- LaRhS3 (space group Pnma): ML-r2SCAN r2SCAN-calculated ε_inf 13.1
- Cd₁₅FeSi₈O₃₂ (space group P1): ML-r2SCAN r2SCAN-calculated ε_inf 3.73
- AuCsSiSe₃ (space group P1̄): ML-HSE06 optical dielectric constant 4.69
- BaSrCaSi2 (space group P-3m1): ML-r2SCAN r2SCAN-calculated ε_inf 13.8
- MgCdS2 (space group P63cm): ML-r2SCAN r2SCAN-calculated ε_inf 4.52
- CdSr₅O₆ (space group C2/m): ML-r2SCAN r2SCAN-calculated ε_inf 3.79
- Be₃VRbF₉ (space group P6̄c2): ML-r2SCAN optical dielectric constant 1.96
- PtBiO₃ (space group P2₁/m): ML-r2SCAN optical dielectric constant 9.0
- TiZn₃SrN₄ (space group Cm): ML-r²SCANh optical dielectric constant 6.25
- Ge₃WSe₃SO₄ (space group R3̄): ML-r²SCAN and r²SCAN+rVV10 optical dielectric constant 5.93
- FeK₄Te₃ (space group Pnma): ML-r2SCAN optical dielectric constant 4.36
- Mg2TeO (space group I-42d): ML-r²SCAN and r²SCAN+rVV10 optical dielectric constant 4.78
- AlSr₂NaF₈ (space group P2₁/c): ML-HSE06 optical dielectric constant 2.00
- β-NaFeO2-type SnMgN₂: ML-r2SCAN r2SCAN-calculated ε_inf 5.52
- Cr₄Sc₂Na₉PO₂₂ (space group P2₁/c): ML-HSE06 optical dielectric constant 2.92
- MgSr₂SbAs (space group Cmc2₁): ML-HSE06 optical dielectric constant 7.84